Estimates for ideal, clean interfaces

| crystal | theory | remark | interfacial work of separation [J m-2] |
|---|---|---|---|
| titanium dioxide (112) [I4<sub>1</sub>/amd] on NaTmS<sub>2</sub> (10-14) [R-3m] | ML-r2SCAN+rVV10 | - | 0.9 |
| hafnium oxide (110) [Fm-3m] on silver(III) oxide (010) [Fdd2] | ML-r2SCAN+rVV10 | - | 2.5 |
| ruthenium diarsenide (010) [Pnnm] on LaAsTe (001) [Pnma] | ML-r2SCAN+rVV10 | - | 1 |
| Nb-terminated aluminium diboride-structured niobium diboride (0001) with a thallium (0001) overlayer | ML-r2SCAN+rVV10 | this method has passed no lab check, and failed one on pairs that react | 2.4 |